Estimates, from a fitted model

For each compound: ML-estimated band gap [eV]; ML-estimated volume per atom V₀ [Å³/atom]; ML-estimated enthalpy of formation [eV atom⁻¹]; ML-estimated Debye temperature [kelvin]; ML-estimated highest optical mode frequency [cm-1]
gadolinium gallium chromium oxide GdGa₀.₉Cr₀.₁O₃ [Pnma, No. 62], 4.49 11.4 -3.06 500 700
PSb₀.₂₅As₀.₇₅S, 1.69 24 -0.19 230 510
Bi₂Cr(PbSe₂)₆, 0.40 27 -0.43 160 220
ZnFe1.6V0.4O4, 1.64 10.7 -1.89 530 700
K2P1.94Mn0.06S6 [Immm], 2.39 26 -0.82 200 590
CdAlGaSe4, 2.78 25 -0.87 230 360
potassium praseodymium titanium oxide K₂Pr₂Ti₃O₁₀, 3.35 13.0 -3.29 500 840
Sr₂I₁.₂OF₀.₈ [Ibam, No. 72], 4.87 25 -2.98 200 470
calcium strontium fluoride Ca₀.₈₅Sr₀.₁₅F₂, 10.97 13.8 -4.24 470 380
rubidium potassium copper chloride Rb₂K₄CuCl₈, 2.75 30 -1.94 190 250
thulium cadmium phosphide TmCd₃P₃, 1.08 23 -0.60 270 300
Ba₂B₂O₅, 5.51 15.4 -3.05 270 1400
Na₂Y₂SiS₆, 3.39 23 -1.77 290 530
Mg(OH)Br, 5.99 14.5 -1.91 330 2500
Si₀.₈Ge₀.₂C, 2.84 10.6 -0.29 1000 890
Na3DyCdAs2S9, 2.35 24 -0.93 230 420
praseodymium barium copper sulfide PrBa₂Cu₅S₆, 1.83 20 -1.27 280 330
Ho₂TaH₄O₅F₅, 5.47 10.6 -2.90 360 2200
cadmium aluminum indium sulfide CdAl₁.₉₄In₀.₀₆S₄, 3.83 23 -1.19 310 450
tin cobalt oxide Sn₀.₈₇Co₀.₁₃O₂, 3.36 11.5 -1.87 530 800
As₂CdMoO₇, 3.31 14.6 -1.60 270 940
Ba₃Zn₄SiN₆, 2.24 15.2 -0.72 340 820
HgH₄Br₃N, 3.11 18.3 -0.51 140 2200
LuCr0.2Ga0.8O3, 3.85 11.8 -3.10 460 760